{"compound": "amorphous N83P17", "method": "ML-r2SCAN meta-GGA", "remark": "a learned potential made the glass", "gravimetric density [g/cm3]": 2.96}
{"compound": "non-crystalline Hf0.48Si0.28Al0.24O0.825N0.703", "method": "ML-r2SCAN+rVV10", "remark": "a learned potential made the glass", "gravimetric density [g/cm3]": 6.73}
{"compound": "a-W60Ta35Ir5", "method": "ML-r2SCAN meta-GGA", "remark": "a learned potential made the glass", "gravimetric density [g/cm3]": 16.65}
{"compound": "non-crystalline Hf0.64La0.36O1.047N0.516", "method": "ML-r2SCAN+rVV10", "remark": "a learned potential made the glass", "gravimetric density [g/cm3]": 8.34}